{"formula": "trigonal Tb2Ni3Pd4", "sg": "No. 164", "xc": "ML-r2SCAN", "root mean square (RMS) electron velocity on the Fermi surface [×10⁵ m/s]": 3.08}